| compound | theory | interface energy [J/m²] |
|---|---|---|
| W2B in contact with O-terminated diamond(111) | ML-r2SCAN | -3.09 |
| WP2 in contact with BP(001) | ML-r2SCAN | 1.71 |
| PdSb in contact with CdS(10-10) | ML-r2SCAN | 0.80 |
| Ta3B4 on Si(001), with segregated Li | ML-r2SCAN | 1.49 |
| Ti3Pd5 in contact with ZnS(001) | ML-r2SCAN | 0.32 |
| Os in contact with AlGaN2(10-10) | ML-r2SCAN | 3.47 |
| Y in contact with AlAs(001) | ML-r2SCAN | -2.30 |
| TaRh3 in contact with ZnO(0001) | ML-r2SCAN | 1.13 |
| TiOs in contact with ZnO(0001) | ML-r2SCAN | -0.46 |
| Ni2Si on InAs(110) | ML-r2SCAN | 1.38 |
| Sc3In on AlGaN2(000-1) | ML-r2SCAN | -2.31 |
| Ti2Cu3 in contact with In2AsP(110) | ML-r2SCAN | -0.38 |
| HfPt3 in contact with InAlAs2(001) | ML-r2SCAN | 1.06 |
| PdSn3 on Si(111) | ML-r2SCAN | 0.55 |
| Au3Zn in contact with BP(001) | ML-r2SCAN | 0.81 |
| Pt2Si in contact with α-Ga2O3(0001) | ML-r2SCAN | 0.42 |
| PtGe in contact with AlGaSb2(001) | ML-r2SCAN | 0.17 |
| YPd3 on Ga2AsP(001) | ML-r2SCAN | 0.26 |
| Nb3Ge in contact with 4H-SiC(0001) | ML-r2SCAN | 1.72 |
| Ru2Si in contact with BAs(110) | ML-r2SCAN | 1.27 |
| NiGe on CdS(0001) | ML-r2SCAN | 1.08 |
| YPt3 in contact with InAlP2(110) | ML-r2SCAN | 0.06 |
| ZrRu2 in contact with AlAs(110) | ML-r2SCAN | 0.60 |
| V2C in contact with 4H-SiC(0001) | ML-r2SCAN | 2.67 |
| TaC on β-Ga2O3(010) | ML-r2SCAN | 1.22 |
| RuGa in contact with Ga2AsP(110) | ML-r2SCAN | 0.80 |
| ScNiGa2 in contact with ZnSe(110) | ML-r2SCAN | 0.08 |
| TiNi2Ga in contact with H-terminated diamond(110) | ML-r2SCAN | 0.73 |
| CoAl in contact with ZnSe(001) | ML-r2SCAN | 1.22 |
| Pt2Si on InAlP2(001) | ML-r2SCAN | 0.71 |
| TiOs on H-terminated diamond(001) | ML-r2SCAN | 3.05 |
| Ni3Al in contact with Si(001) | ML-r2SCAN | 0.10 |